Task: estimate the ML-HSE06 result for orthorhombic Hg₃Ga₂S₆ (F222).
Answer: sub-gap reflectivity R 0.183

Task: estimate the ML-r2SCAN result for tetragonal La₂BaAu₂ (P4/mbm).
Answer: longitudinal speed of sound 2.65 km s⁻¹

Task: estimate the ML-r2SCAN result for VOF4 (P21/m) (at 300 K).
Answer: median heat-carrier MFP 3.60 nm

Q: What does ML-r2SCAN give for cubic SrMn₃Ti₄O₁₂ (Im3̄)?
A: The energy of the lowest non-ferromagnetic order relative to the ferromagnetic state is -8 meV per magnetic atom.